| formula | space group | system | theory | remark | result |
|---|---|---|---|---|---|
| Fm-3m Au(111) on Pnma Sb2Se3(100) | - | - | ML-r2SCAN+rVV10 with HSE06 band edges | this method failed a lab check | hole barrier 0.91 eV |
| Cu3Co2Fe2O10 | R3m, #160 | - | ML-r2SCAN+U | - | lowest plasma frequency 0.69 eV |
| SnCdTl2Te4 (110) surface | I-42m, #121 | from the bulk band edges | ML-HSE06 | - | electron affinity 3.73 eV |
| C11H11F2NO3 | P21, #4 | - | ML-r2SCAN+rVV10 and r2SCAN | - | strongest infrared line's intensity 1171 km/mol |
| Ra4Se3S | R-3m | - | ML-r2SCAN+rVV10 | - | highest longitudinal phonon frequency at gamma 207 cm-1 |
| Pd3Sn4 | Cccm | - | ML-r2SCAN | - | interband ε2 (1.25 eV) 32.8 |
| ordered Sr0.75Ca0.25Hf1.5Ti0.5O5 | P21, #4 | at 300 K | ML-r2SCAN | - | isochoric heat capacity 2.58 MJ/(m³ K) |
| Cs2SiF6 | P32 | - | ML-r2SCAN shifted to the HSE06 gap | - | refractive index at 589 nm 1.44 |
| AlZn8Ag2 | C2/m, #12 | - | ML-r2SCAN | - | reflectance (650 nm) 85.7 % |
| AlAu4Cu3 | P4/mmm, #123 | - | ML-r2SCAN | - | elastic constant (C11) 185 GPa |
| Hf2Ta3GeBiO15 | P-3m1, #164 | - | ML-r2SCAN shifted to the HSE06 gap | - | onset of direct absorption at 10 per μm 5.06 eV |
| SnZn2S3HBr | P21/m, #11 | - | ML-HSE06+D3 | - | predicted least direct gap 3.13 eV |